Estimated by a model fitted to DFT

Within ML-estimated HSE06, a nearest-neighbor pair of Y in place of one Hf atom and P at an O site in monoclinic HfO2 is found to have a binding energy of the pair in charge state +4 of 1.45 eV.